compound & method & remark & formation energy [eV/atom] \\
\hline
amorphous Si44Mg28Sc28 oxide & ML-r2SCAN meta-GGA & a learned potential made the glass & -3.14 \\
amorphous Se62Mg38 oxynitride with 20% N & ML-r2SCAN meta-GGA & a learned potential made the glass & -1.74 \\